# Approximate values from a learned model for materials that may not exist (not simulated directly)

With ML-r2SCAN, we obtain for NiB32As32 (P-43m) (300 K) a lattice thermal conductivity κ_L for 100 nm grains of 26.3 W m⁻¹ K⁻¹.
With ML-r2SCAN, we obtain for Sr(AsF6)2 (Pm-3m) (300 K) a lattice thermal conductivity κ_L for 100 nm grains of 0.88 W m⁻¹ K⁻¹.
With ML-r2SCAN+rVV10, we obtain for BaBe2P2 (P-3m1) (300 K) a lattice thermal conductivity κ_L for 100 nm grains of 6.4 W m⁻¹ K⁻¹.
With ML-r2SCAN, we obtain for LiRaZr2F11 (I4/m) (300 K) a lattice thermal conductivity κ_L for 100 nm grains of 1.55 W m⁻¹ K⁻¹.
Calculations on NiSnF6 (P-31c) (300 K) with ML-r2SCAN yield a lattice thermal conductivity κ_L for 100 nm grains of 4.4 W m⁻¹ K⁻¹.
With ML-r2SCAN+rVV10, we obtain for BaSe3 (Pc) (300 K) a lattice thermal conductivity κ_L for 100 nm grains of 0.44 W m⁻¹ K⁻¹.
With ML-r2SCAN, we obtain for SrPtGeO6 (P312) (at 300 K) a lattice thermal conductivity κ_L for 100 nm grains of 4.34 W m⁻¹ K⁻¹.
With ML-r2SCAN+rVV10, we obtain for LaNbO4 (P3121) (300 K) a lattice thermal conductivity κ_L for 100 nm grains of 1.39 W m⁻¹ K⁻¹.
Calculations on BaMgSi (Pnma) (300 K) with ML-r2SCAN yield a lattice thermal conductivity κ_L for 100 nm grains of 1.56 W m⁻¹ K⁻¹.
Calculations on AgGeAsO5 (C2/c) (at 300 K) with ML-r2SCAN yield a lattice thermal conductivity κ_L for 100 nm grains of 2.81 W m⁻¹ K⁻¹.
With ML-r2SCAN+rVV10, we obtain for CuPS4 (C2/c) (300 K) a lattice thermal conductivity κ_L for 100 nm grains of 2.50 W m⁻¹ K⁻¹.
With ML-r2SCAN, we obtain for NaNbO2 (C2/m) (300 K) a lattice thermal conductivity κ_L for 100 nm grains of 13.9 W m⁻¹ K⁻¹.
Calculations on Ag2SrO2 (C2/c) (300 K) with ML-r2SCAN yield a lattice thermal conductivity κ_L for 100 nm grains of 2.01 W m⁻¹ K⁻¹.
With ML-r2SCAN, we obtain for LiTbGeO4 (Pbcn) (300 K) a lattice thermal conductivity κ_L for 100 nm grains of 3.04 W m⁻¹ K⁻¹.
Calculations on CaPdV2O7 (Pnma) (300 K) with ML-r2SCAN yield a lattice thermal conductivity κ_L for 100 nm grains of 2.68 W m⁻¹ K⁻¹.
With ML-r2SCAN, we obtain for SrHf8CdP12O48 (R-3) (300 K) a lattice thermal conductivity κ_L for 100 nm grains of 0.90 W m⁻¹ K⁻¹.
With ML-r2SCAN, we obtain for Sr3MgRu2O9 (P63/mmc) (300 K) a lattice thermal conductivity κ_L for 100 nm grains of 2.21 W m⁻¹ K⁻¹.
Calculations on CrAs2MoO6 (R3) (300 K) with ML-r2SCAN+U yield a lattice thermal conductivity κ_L for 100 nm grains of 4.4 W m⁻¹ K⁻¹.
With ML-r2SCAN, we obtain for SrHfSi3O9 (P-6c2) (300 K) a lattice thermal conductivity κ_L for 100 nm grains of 2.33 W m⁻¹ K⁻¹.
Calculations on CsKNb2O6 (Pna21) (300 K) with ML-r2SCAN yield a lattice thermal conductivity κ_L for 100 nm grains of 1.77 W m⁻¹ K⁻¹.
With ML-r2SCAN, we obtain for BeGa2AsClO5 (Fd-3m) (300 K) a lattice thermal conductivity κ_L for 100 nm grains of 2.29 W m⁻¹ K⁻¹.
With ML-r2SCAN+rVV10, we obtain for Y9Ga5S21 (P63) (300 K) a lattice thermal conductivity κ_L for 100 nm grains of 0.85 W m⁻¹ K⁻¹.
With ML-r2SCAN, we obtain for Mg3CaO4 (Cm) (300 K) a lattice thermal conductivity κ_L for 100 nm grains of 13.6 W m⁻¹ K⁻¹.
With ML-r2SCAN, we obtain for Sr3TeO6 (Cmc21) (at 300 K) a lattice thermal conductivity κ_L for 100 nm grains of 1.85 W m⁻¹ K⁻¹.